Estimates for ideal, clean interfaces

When Fm-3m ScS(100) on Fd-3m La2Sn2O7(100) is calculated with ML-predicted r2SCAN+rVV10 (remark: this method failed a lab check: work of separation), the work of separation per unit area is 3.1 J m⁻². We ran ML-predicted r2SCAN+rVV10 on ZnSnP2(100) with a CuAu3(100) overlayer (remark: this method failed a lab check: work of separation) and found that its work of separation per unit area is 1.9 J m⁻². We ran ML-predicted r2SCAN+rVV10 on Cu3TaSe4(100) with a BaNb4O6(001) overlayer (remark: this method failed a lab check: work of separation) and found that its work of separation per unit area is 1.2 J m⁻². We ran ML-predicted r2SCAN+rVV10 on Ag3Sn(100) with an YGe3(001) overlayer and found that its work of separation per unit area is 1.4 J m⁻². We ran ML-predicted r2SCAN+rVV10 on tetragonal BaTiO3(110) with a CoAsS(010) overlayer and found that its work of separation per unit area is 1.1 J m⁻². When cubic ZnS(110) with a ScB2(10-11) overlayer is calculated with ML-predicted r2SCAN+rVV10 (remark: this method failed a lab check: work of separation), the work of separation per unit area is 1.4 J m⁻². When Sn(100) with a ThP(100) overlayer is calculated with ML-predicted r2SCAN+rVV10, the work of separation per unit area is 1.4 J m⁻². When Fm-3m CaO(100) on P2/c MgWO4(110) is calculated with ML-predicted r2SCAN+rVV10, the work of separation per unit area is 0.8 J m⁻². When R-3m RbLaS2(10-14) on P42/mnm MnF2(101) is calculated with ML-predicted r2SCAN+rVV10, the work of separation per unit area is 0.6 J m⁻². When Ta2B(101) with a Bi(0001) overlayer is calculated with ML-predicted r2SCAN+rVV10 (remark: this method has passed no lab check, and failed one on pairs that react), the interface separation energy is 2 J m⁻². When Pm-3m BaMoO3(110) on Cmce CoGe2(201) is calculated with ML-predicted r2SCAN+rVV10, the work of separation per unit area is 1.1 J m⁻². We ran ML-predicted r2SCAN+rVV10 on R-3m LiRhO2(10-14) on Fm-3m SrF2(111) and found that its work of separation per unit area is 0.6 J m⁻². When PtAs2(110) with a PtCoO2(01-12) overlayer is calculated with ML-predicted r2SCAN+rVV10 (remark: this method failed a lab check: work of separation), the work of separation per unit area is 1.6 J m⁻². We ran ML-predicted r2SCAN+rVV10 on AuI(001) with a BaS3(100) overlayer and found that its work of separation per unit area is 0.2 J m⁻². When VRh3(111) with a bcc W(110) overlayer is calculated with ML-predicted r2SCAN+rVV10, the work of separation per unit area is 5.6 J m⁻². We ran ML-predicted r2SCAN+rVV10 on SrHfO3(101) with an Al(110) overlayer (remark: this method failed a lab check: work of separation) and found that its work of separation per unit area is 1.6 J m⁻². We ran ML-predicted r2SCAN+rVV10 on HfRu(110) with a Mo2B(101) overlayer and found that its work of separation per unit area is 4.8 J m⁻². When cubic C(100) with a SrSn(111) overlayer is calculated with ML-predicted r2SCAN+rVV10 (remark: this method failed a lab check: work of separation), the work of separation per unit area is 2.2 J m⁻². We ran ML-predicted r2SCAN+rVV10 on Pnma MoGe2(100) on P4/nmm InBi(001) and found that its work of separation per unit area is 1.2 J m⁻². When HfH2(112) with a SiTe2(0001) overlayer is calculated with ML-predicted r2SCAN+rVV10, the work of separation per unit area is 1.9 J m⁻². When Pm-3n Nb3Au(110) on Pm-3m YMg(100) is calculated with ML-predicted r2SCAN+rVV10, the work of separation per unit area is 3 J m⁻². When NdSb(100) with a Pt2B(0001) overlayer is calculated with ML-predicted r2SCAN+rVV10, the work of separation per unit area is 2.4 J m⁻². When Pnma PdGe(111) on P42/nmc ZrO2(101) is calculated with ML-predicted r2SCAN+rVV10 (remark: this method failed a lab check: work of separation), the work of separation per unit area is 1 J m⁻². When Fm-3m TiC(100) on Pnma Nb2C(201) is calculated with ML-predicted r2SCAN+rVV10, the work of separation per unit area is 3.8 J m⁻².